Estimates from a network trained on simulations for known or invented materials.

Pd$_4$CuSn (space group Cmmm) / ML-DFT-r2SCAN / density of states at the Fermi energy: 0.38 per eV per atom
Y2Al3In3Cu2 (space group Cmcm) / ML-DFT-r2SCAN / density of states at the Fermi energy: 0.32 per eV per atom